A machine-learned model estimated all of the following values to approximate the stated functional; they are not calculations or measurements. Some random noise has been added.

Density functional theory with estimated HSE puts the neutral-pair binding energy (positive when the pair is more stable than its separate neutral parts) for the nearest-neighbour pair of an added Hf atom on top of the layer and substitutional P on the Mo site in MoSe2 monolayer at 3.82 eV.
Within estimated HSE, the trapping energy (energy released when the neutral cluster binds one more neutral interstitial) for interstitial vanadium trapped by a monovacancy with four In substituted in its first shell in diamond-cubic Ge (Fd$\bar{3}$m) comes to 1.7 eV.
Method: estimated HSE; property: binding energy (positive if they attract) (between neutral defects); structure: O on Ge's site next to Sr on Ge's site in zinc-blende SiGe (F-43m, an ordered alloy); value: 3.45 eV.
In this work, the stepwise interstitial binding energy for the complex formed when one Ru atom in an interstitial position joins a vacancy decorated with three C on adjacent substitutional sites in diamond cubic Si (remark: all defects neutral) at the estimated HSE level is about 2.7 eV.
[estimated HSE] The binding energy Eb for neutral pair from neutral constituents (positive if bound) for the complex formed by hafnium at an interstitial site and a silicon monovacancy in zincblende SiGe (#216, alloy in an ordered configuration) is 2.5 eV.
We report the estimated r²SCAN dopant segregation energy for the Pd interstitial at the plane of contact between Rh2Ge (Co2Si type) and SiGe(100) (remark: an idealized interface) as -1.6 eV.
For diamond cubic Si (Fd-3m) containing interstitial S attached to the SeV complex, the trap binding energy (last interstitial only, all species neutral, positive if trapped) expected from estimated HSE is 4.97 eV.
Note that the estimated HSE binding energy of the added interstitial for a vacancy with three Mg on neighbouring lattice sites in silicon-I after capturing a single vanadium interstitial (remark: all defects neutral) is 1.69 eV.
The entry for a H interstitial neighboring a Zn interstitial in zinc-blende Si0.5Ge0.5 (an ordered alloy) records the estimated HSE binding energy Eb (neutral pair from neutral constituents, positive means attraction) as 1.2 eV.
Here the E_bind for neutral pair from neutral constituents (> 0 is attractive) for a boron substitutional on silicon complexed with a phosphorus substitutional on germanium (B_{Si}–P_{Ge}) in zinc-blende SiGe (F-43m, No. 216, ordered alloy structure) is given by estimated HSE as about 1.5 eV.
The estimated r²SCAN+rVV10 relaxed separation energy per unit area for the Ta(110)-on-Sr-ended orthorhombic perovskite-structured SrHfO3(101) interface carrying 1.1e15 atoms/cm² of N (remark: this method failed a lab check: a work of adhesion's change between two substrates) is 1.55 J/m2.
Estimated HSE puts the binding energy (positive if they attract) (between neutral defects) for the vacancy–nickel complex (V_B–Ni_i) in h-BN (P6_3/mmc, #194) at 7.6 eV.
The estimated HSE result for the trapping energy (energy released when the neutral cluster binds one more neutral interstitial) of one Li atom in an interstitial position held at a vacancy decorated with two N on adjacent substitutional sites in diamond-cubic germanium is 2.52 eV.
For substitutional B on the Si site located at the Si3Ge(001)/a-Ta0.8B0.2O2.3 boundary (remark: an idealized interface; a learned potential made the glass), the interfacial dopant segregation energy expected from estimated r²SCAN is 0.1 eV.
For reference, the estimated HSE neutral-interstitial binding energy for an interstitial Ru atom held at the vacancy-dopant cluster InV in diamond-cubic germanium (Fd-3m) is 2.5 eV.
Estimated HSE | Ru on the Zn site paired with Co in an interstitial position in zinc-blende ZnS | binding energy of the complex (neutral defects, isolated defects minus complex) | about 1.6 eV
Q: What is the estimated r²SCAN bulk-to-interface transfer energy (dopant energy at the best interface site minus that in the semiconductor) for one vanadium atom in an interstitial position at the interface of Si(111) with an overlayer of VIr (remark: an idealized interface)? A: -1.4 eV.
The entry for interstitial Cu at the interface between Hf2Ni and Si(100) (remark: an idealized interface) records the estimated r²SCAN segregation energy per dopant atom as -0.97 eV.
